Estimates, from a fitted model

Columns: ML-estimated formation enthalpy [eV/atom]; ML-estimated highest optical phonon frequency [cm⁻¹]; ML-estimated volume per atom [Å³ per atom]
Zr0.94V0.06C0.94: -1.03 539 13.14
Cu3Te4Sb: -0.12 185 27.0
RbBaO (Ama2): -1.71 288 39.8
Mn1.03Hf0.1Sb (P63/mmc): -0.28 219 20.8
NaTb2H7: -0.54 1439 10.96
InO2 (Pna21): -1.53 763 12.01
InClO: -1.70 600 19.05
Ca2MgN2: -0.94 564 16.01
PrCoIn5: -0.34 203 22.7
iodine monofluoride: -0.87 415 25.2
LaAl0.43Ni4.57: -0.31 316 14.59
ErH3 (R-3): -0.61 1533 9.28
PrAs4HO12: -1.82 1348 12.85
ordered Cs0.2K1.8Te: -1.22 124 45.1
KHoCl4: -2.51 268 29.2
SiH4S2O10: -1.62 2789 10.32
LiNi3: -0.08 376 11.13
LiNi: -0.05 454 11.74
TiIr2Ge: -0.68 242 14.45
Cu2Ge (P-62m): -0.04 239 13.27
Rb2NdHCl6: -2.18 752 29.6
Li4Sc3H13: -0.52 1456 8.38
KMgBr3: -1.94 275 29.1
europium(II) bromide: -2.38 146 31.8